The ML-estimated coefficient of linear thermal expansion of BaIn6Os2PS17 takes the value 5.3 10⁻⁶/K.
The ML-estimated linear thermal expansion coefficient of In5 K1 S8 (No. 61) is 26 10⁻⁶/K.